All values below are estimates from a machine-learned model of what the named method would give, not calculations or measurements. Some random noise has been added.

Based on estimated r2SCAN, the segregation energy (final minus initial energy as the dopant leaves the semiconductor interior for the best interface site) for the Pt2Sn3 (relaxed from COD 1522860)/Si(001) interface with N at an interstitial site (remark: an idealized interface) is estimated at -2.3 eV.
System: the AgMg(110)/rhombohedral MoB2-type MoB2(10-14) stack with a sheet density of 2.1e14 N atoms per cm² between the layers (remark: not checked against measurements); functional: estimated r2SCAN; relaxed adhesion energy (work per area to split the interface, minimized over which surface keeps the impurity): about 2.06 J/m2.
Q: What is the estimated r2SCAN work of adhesion (energy per area to part the interface into relaxed surfaces, leaving the impurity where the energy is lower) for Cr(110) in contact with TaN(001) (rock salt structure) across an interface containing C impurities at 3.5e14 cm⁻² (remark: not checked against measurements)? A: 3.29 J/m².
The estimated HSE06 result for the neutral complex binding energy of a vacancy on the Mo sublattice paired with In occupying one Mo site at nearest-neighbour distance in monolayer MoSe2 is about 1.1 eV.
Within estimated HSE06, the pair dissociation energy (energy needed to split the neutral pair into isolated neutral defects) for one vanadium atom in place of a host Si atom and substitutional Ni on the Ge site on neighbouring sites in SiGe comes to 1.94 eV.
In estimated HSE06, the interstitial-to-cluster binding energy associated with a monovacancy with three Ga substituted in its first shell in Ge (Fd-3m) after capturing one Ag atom in an interstitial position (remark: all defects neutral) is 3.4 eV.
In the case of the Mg2Te2V cluster in germanium, the vacancy-dopant cluster binding energy (amount by which the neutral cluster lies below all its isolated neutral parts) from estimated HSE06 is about 6.9 eV.
The estimated r2SCAN prediction for the dopant segregation energy (positive if the dopant prefers the semiconductor interior to every interface site) of P at a site normally held by Si at the interface of SiGe(110) with an overlayer of NiSi (MnP type) (remark: an idealized interface) is -1.2 eV.
The table lists the estimated r2SCAN energy of segregation (dopant at the optimal interface site minus dopant in the semiconductor) for the ScRh3/Si(110) interface with the Hf interstitial (remark: an idealized interface) as about -4.2 eV.
Question: For Ag(111) bonded to Co2Si-type Ni2Si(210) with 5.6 N atoms per square nanometre in between (remark: this method has passed no lab check, and failed one on pairs that react), what is the film-substrate work of separation (including relaxation, with the impurity remaining on the surface where it is more stable) in estimated r2SCAN+rVV10? Answer: about 1.5 J/m2.
The dopant segregation energy (best interface site relative to the semiconductor interior, negative if the interface is preferred) that estimated r2SCAN assigns to one Zn atom in place of a host Si atom in the interfacial region of Hf3Si2 (U3Si2 type)/Si(111) (remark: an idealized interface) is -1.99 eV.
For one Hf atom in place of a host Te atom with the P-on-Mo substitution as its nearest neighbour in monolayer MoTe2 (remark: all defects neutral), estimated HSE06 gives the defect-pair binding energy as 3.0 eV.
The estimated r2SCAN+rVV10 relaxed work of separation (cost per unit area of detaching the film, with the impurity on the more favourable face) for an overlayer of K(110) on Co2Si-type Ni2Si(100) with Mg at a dose of 1.2e15 cm^-2 at the buried interface (remark: this method has passed no lab check, and failed one on pairs that react) is about 0.8 J/m².
We report the estimated HSE06 neutral binding energy (referenced to the two isolated neutral defects, positive if pairing is favoured) for GaP (F-43m) containing the Li_i defect and Sr occupying one Ga site as nearest neighbours as 2.6 eV.
